DyAsS$_{4}$ (Pmn2$_{1}$) | ML-r2SCAN | stiffness coefficient c$_{12}$ 19 GPa
Zn$_{2}$PtAu (P4/mmm) | ML-r2SCAN | stiffness coefficient c$_{12}$ 123 GPa
Co$_{3}$TmO$_{8}$ (C2/m) | ML-r2SCAN+U | stiffness coefficient c$_{12}$ 96 GPa
Y$_{3}$Co$_{8}$Ga (P2/m) | ML-r2SCAN | stiffness coefficient c$_{12}$ 98 GPa
PbCa2CoO5 (Immm) | ML-r2SCAN | stiffness coefficient c$_{12}$ 56 GPa
YMg5Ag2 (Immm) | ML-r2SCAN | stiffness coefficient c$_{12}$ 47 GPa
RuSiTe$_{3}$O$_{11}$ (R$\bar{3}$c) | ML-r2SCAN | stiffness coefficient c$_{12}$ 55 GPa
TiVInSnRu$_{12}$ (P$\bar{3}$m1) | ML-r2SCAN | stiffness coefficient c$_{12}$ 193 GPa